Within ML-r2SCAN with HSE06 band edges, a Mn-on-Sn substitution in pirquitasite (silver zinc tin sulfide) (I-4) (remark: further charges may be stable) is found to have a trap level Et − Ev (+/0) of 0.41 eV.